Estimates for ideal, clean interfaces

| Crystal | Method | Remark | Work of separation [J/m²] |
|---|---|---|---|
| GdAlO3(001) on a Sc2O2S(0001) substrate | ML-predicted r²SCAN+rVV10 | - | 1.5 |
| SrHg(110) on a RuIn3(101) substrate | ML-predicted r²SCAN+rVV10 | this method failed a lab check: work of separation | 1.6 |
| Ru(10-10) on a Pd7Se4(110) substrate | ML-predicted r²SCAN+rVV10 | - | 3.4 |
| Fe(110) on a LaSeF(10-10) substrate | ML-predicted r²SCAN+rVV10 | this method failed a lab check: work of separation | 0.6 |
| Pm-3m TbMg(110) on R-3m B13C2(01-12) | ML-predicted r²SCAN+rVV10 | - | 3.6 |
| P63/mmc Er(10-10) on I41/amd TiO2(101) | ML-predicted r²SCAN+rVV10 | this method failed a lab check: work of separation | 3 |
| P63/mmc Ru(10-10) on Immm CsS(011) | ML-predicted r²SCAN+rVV10 | this method failed a lab check: work of separation | 1.6 |
| SrNb4O6(001) on an AuSn(10-10) substrate | ML-predicted r²SCAN+rVV10 | - | 1.1 |
| VRh3(110) on a Nb5Ge3(211) substrate | ML-predicted r²SCAN+rVV10 | - | 4.4 |
| P-62m Pd2Si(10-10) on Fm-3m SrS(100) | ML-predicted r²SCAN+rVV10 | this method failed a lab check: work of separation | 1 |
| Pna21 MgGeN2(100) on C2/m In2Ge2O7(110) | ML-predicted r²SCAN+rVV10 | - | 1.9 |
| P-31m CaSb2O6(10-12) on Fm-3m MnS(100) | ML-predicted r²SCAN+rVV10 | - | 1 |
| P63/mmc VP(10-10) on I4/mmm Sr3Ti2O7(001) | ML-predicted r²SCAN+rVV10 | this method failed a lab check: work of separation | 0.5 |
| Rh(110) on a Pd7Se4(010) substrate | ML-predicted r²SCAN+rVV10 | - | 3.2 |
| NdMg2(100) on a PtGeSe(100) substrate | ML-predicted r²SCAN+rVV10 | this method failed a lab check: work of separation | 2.6 |
| Au(111) on top of MgTiO3(0001) (ilmenite type) | ML-predicted r²SCAN+rVV10 | this method failed a lab check: a work of adhesion's change between two substrates | 0.8 |